Ge1 S1 Sb2 Te4 (P-3, No. 147), (10-10) surface / ML-r²SCAN+rVV10 / ionization energy 4.97 eV